ML estimates for known or invented materials (not calculations).

With ML-r2SCAN+rVV10 with HSE06 band edges, we obtain for monolayer GaTe on Ru(10-10) (remark: this method failed a lab check) a ΦBn of 0.8 eV. With ML-r2SCAN+rVV10 with HSE06 band edges, we obtain for a film of F-43m YPtSb(110) on Fd-3m C(100) a band offset VBM(film) − VBM(substrate) of 1.2 eV. With ML-r²SCAN, we obtain for Sr8Zn2In (C2/m) a ħω_p of 1.7 eV. With ML-r2SCAN+rVV10 with HSE06 band edges, we obtain for Co on Ga's site in In3GaAs4 (P-43m) (remark: further charges may be stable) a (0/-) acceptor level above the valence band of 0.2 eV. Calculations on Mg on In's site in CuInSiS4 (I-4) (in the growth that favours it most) with ML-r2SCAN with HSE06 band edges (remark: further charges may be stable) yield a formation energy with the Fermi level at midgap of 0.2 eV. With ML-r²SCAN, we obtain for BaCa2S3 (P-3m1, no. 164) (remark: without LO-TO splitting) an ω_max(Γ) of 301 cm^-1. With ML-r2SCAN+rVV10, we obtain for I4_1md NbP(001) deposited on R3m NiS(11-20), lattice match 3 (remark: this method failed a lab check) an ideal work of separation of 3.7 J m⁻². Calculations on Cl substituting for S in Pt2SnS6 (C2/m, no. 12) with ML-r2SCAN+rVV10 with HSE06 band edges (remark: further charges may be stable) yield a (+/0) donor level above the valence band of 1.3 eV.